Estimated by a model fitted to DFT

niobium(100)/NdGa2(10-12); surrogate r2SCAN+rVV10; work of separation 3.01 J/m²
aluminum(110)/diniobium carbide (100); surrogate r2SCAN+rVV10; work of separation 3.81 J/m²
HgCdTe2(100) [zincblende (110)]/BiAlO3(11-20); surrogate r2SCAN+rVV10; work of separation 0.56 J/m²
AlTi4N3(0001)/tin dioxide (100); surrogate r2SCAN+rVV10 (remark: this method failed a lab check: work of separation); work of separation 5.17 J/m²
LaZn(100)/LaMg3(111); surrogate r2SCAN+rVV10; work of separation 2.06 J/m²
ThRh3(111)/nickel monoboride (010); surrogate r2SCAN+rVV10; work of separation 3.34 J/m²
yttrium dodecaboride (111)/CaO2H2(0001); surrogate r2SCAN+rVV10 (remark: this method failed a lab check: work of separation); work of separation 0.36 J/m²
zirconium monogermanide (001)/Ho2O2Se(01-11); surrogate r2SCAN+rVV10 (remark: this method failed a lab check: work of separation); work of separation 1.25 J/m²
SrN2O6(100)/lanthanum stannate (100); surrogate r2SCAN+rVV10; work of separation 0.79 J/m²
Pd2Ge(10-10)/scandium(III) telluride (001); surrogate r2SCAN+rVV10 (remark: this method failed a lab check: work of separation); work of separation 1.21 J/m²
CuZn(110)/rhenium diboride (10−10) interface; surrogate r2SCAN+rVV10 (remark: this method has passed no lab check, and failed one on pairs that react); work of separation 3.82 J/m²
Hf5Al3N(10-11)/calcium chloride (010); surrogate r2SCAN+rVV10 (remark: this method failed a lab check: work of separation); work of separation 0.7 J/m²
P63mc MgTe(10-10) on I4/mcm SrS2(100); surrogate r2SCAN+rVV10; work of separation 0.49 J/m²
scandium dodecaboride (110)/VTc(110); surrogate r2SCAN+rVV10; work of separation 5.46 J/m²
P21/m ZrTe3(10-1) on P-3m1 CaI2(0001); surrogate r2SCAN+rVV10 (remark: this method failed a lab check: work of separation); work of separation 0.2 J/m²
germanium(111)/SrMg2As2(10-11); surrogate r2SCAN+rVV10; work of separation 0.89 J/m²
V3B4(001)/Zr3Al3C5(0001); surrogate r2SCAN+rVV10; work of separation 3.76 J/m²
gold(111)/polar orthorhombic zirconia(110); surrogate r2SCAN+rVV10 (remark: this method failed a lab check: work of separation); work of separation 1.03 J/m²
lanthanum antimonide (100)/magnesium telluride (10-10); surrogate r2SCAN+rVV10 (remark: this method failed a lab check: work of separation); work of separation 0.52 J/m²
copper aluminum disulfide (103)/silver cobalt oxide (0001); surrogate r2SCAN+rVV10; work of separation 1.67 J/m²
barium magnesium fluoride (010)/La2TiO5(001); surrogate r2SCAN+rVV10; work of separation 1.15 J/m²
pentatitanium trisilicide (10-10)/Cs2P3(100); surrogate r2SCAN+rVV10 (remark: this method failed a lab check: work of separation); work of separation 1.24 J/m²
tantalum digermanide (0001)/BaAgP(0001); surrogate r2SCAN+rVV10 (remark: this method failed a lab check: work of separation); work of separation 0.93 J/m²
Pd2B(101)/tetragonal molybdenum dioxide (100); surrogate r2SCAN+rVV10; work of separation 1.98 J/m²